Estimates, from a fitted model

# ML-estimated band gap energy [eV]; ML-estimated volume per atom [Å³ per atom]
Cs2Cd0.34Hg5.66S7 1.7 27.6
Li2ZnTe2 2.5 24.4
CsGe2Br5 3.1 33.7
Rb4BiSbCl12 2.8 30.3
Ba6Fe2SnSe11 0.9 30.1
CsEuCl0.15Br2.85 2.9 40.1
RbSn4P3O12 3.6 17.02
Sc2Se0.3Te2.7O9 4.0 14.88
Ba2Ti4O9F2 [C2/m, No. 12] 3.2 12.98
Ce2Te7I2O17 2.9 17.80
As(AuS)2 1.5 20.8
Cs3Nb9(TeS8)4 1.4 24.6
SiSbS3 1.9 23.9
Ni3Fe2O6 2.1 10.10
GaP0.87Sb0.13 1.9 21.2
Zr(TeO4)2 3.5 12.31
In0.18Ga0.82P 2.2 21.3
GeH16C4Br0.08I3.92N2O2 3.1 13.92
Na2MnP2S6 2.7 22.5
NiCuMnGeTe3.6Se0.4 0.72 25.3
CdTeBr 2.2 31.1
MnAg2GeS4 2.3 22.0
Hg4As2Br3 1.6 27.8
CsCd4P3 1.2 25.6
Li0.03Ag1.97InAlSe4 1.9 25.6
CdMg0.01Hg0.99O2 2.2 15.25
selenium tetrafluoride 5.9 15.68
Ga0.73In1.27S3 2.7 23.5
In2Ag0.2Cu0.8S3.5 1.4 22.2
EuGdAg0.99Cu0.01S3 2.0 23.0
Ca0.3Sr2.7Ti2O5F4 3.5 12.71
Rb0.94K0.06ClO3 [R3m, No. 160] 7.6 17.57